Estimates, from a fitted model

ML-estimated lattice parameter c [Å]:
Sr0.3384Ba0.6016Mn0.81Te1.17O6 [P312]: 9.38
YbCu<sub>5.11</sub>Ag<sub>0.89</sub>P<sub>2</sub> [P4/mmm]: 6.39
Zr0.99Ba0.01O2 [P42/nmc]: 5.38
TlPb2Br5 [I4/mcm]: 13.34
ZnBiAsO [P4/nmm]: 11.89